Crystal, Symmetry, System, Functional, Remark, Result
PdBi2Ag2O6, C2/m, -, "ML-r²SCAN, quasi-harmonic to first order", -, αV/3 at room temperature (r2SCAN) 6.9 ppm/°C
Rh alloyed with In (T = 600 K), -, -, ML-r2SCAN, -, Gibbs free energy of grain boundary segregation -0.53 eV
amorphous Te41Si37Al22 oxide, -, -, ML-r²SCAN with HSE06's shift, a learned potential made the glass; this method failed a lab check, estimated optical band gap (Tauc) 4.00 eV
ZnRhSr2, R3m, "neutral Zn vacancy defect, in the zinc-rich limit", ML-r2SCAN, -, energy of formation 1.22 eV